an ML model of a dielectric-dependent hybrid + SOC gives the interface of β-Al<sub>0.25</sub>In<sub>0.5</sub>Ga<sub>1.25</sub>O<sub>3</sub> with β-Al<sub>1.5</sub>In<sub>0.25</sub>Ga<sub>0.25</sub>O<sub>3</sub>, coherently strained to (−201)-oriented β-Al<sub>0.5</sub>Ga<sub>1.5</sub>O<sub>3</sub> (remark: this method failed a lab check) an E<sub>v</sub>(first layer) - E<sub>v</sub>(second layer) of 0.6 eV.